A fitted model's guesses for possibly hypothetical materials (not calculations):

Compound & Symmetry & System & Functional & Remark & Result \\
\hline
hexagonal Fe6Ge2Sb & P-62m & - & ML-DFT-r2SCAN & - & Drude plasma energy ħΩ_p 3.6 eV \\
Sc3InS6 & R3 & Ba on In's site & ML-r2SCAN with HSE06 band edges & further charges may be stable & ε(0/-1) − Ev 0.3 eV \\
monoclinic antimony(V) oxide (Sb2O5) & C2/c & - & ML-r2SCAN, quasi-harmonic to first order & - & r²SCAN orientation-averaged coefficient of linear thermal expansion at 300 K 5 ppm/K \\
Y2Au/AlSb(001) contact & - & - & ML-DFT-r2SCAN & - & interfacial energy -0.5 J/m² \\
rhombohedral Ni3S2(01-12) contact on trigonal CaZn2P2(0001) & - & - & ML-r2SCAN+rVV10 with HSE06 band edges & this method failed a lab check & electron Schottky barrier 1.0 eV \\
SrHf0.75Ti0.25O3/Ba0.5Pb0.5ZrO3 on KTa0.5Nb0.5O3(001) & - & - & an ML model of a dielectric-dependent hybrid + SOC & this method failed a lab check & VBO (SrHf0.75Ti0.25O3 relative to Ba0.5Pb0.5ZrO3) -1.0 eV \\
In11Ge18Se71 glass & - & - & ML-r2SCAN with HSE06's shift & a learned potential made the glass; this method failed a lab check & estimated optical band gap Eg from the Tauc plot 1.6 eV \\
B-terminated W2B(001) covered by AgMg(110) & - & - & ML-r2SCAN+rVV10 & this method failed a lab check & work of separation 2.5 J/m² \\
monoclinic Sc2Pd5Bi3 & Pc & - & ML-r2SCAN+rVV10 & - & modulus of rigidity (G) 27 GPa \\
monoclinic C7H16N2O4 & P21 & - & ML-DFT-r2SCAN & without LO-TO splitting & highest-frequency Γ mode without LO–TO splitting 3351 cm⁻¹ \\
ZrNi2Ga/ZnTe(110) contact & - & - & ML-r2SCAN with HSE06 band edges & this method failed a lab check & electron Schottky barrier 0.9 eV \\
tetragonal Zr2PdGa2 & P4/mbm & - & ML-DFT-r2SCAN & - & compression modulus 137 GPa \\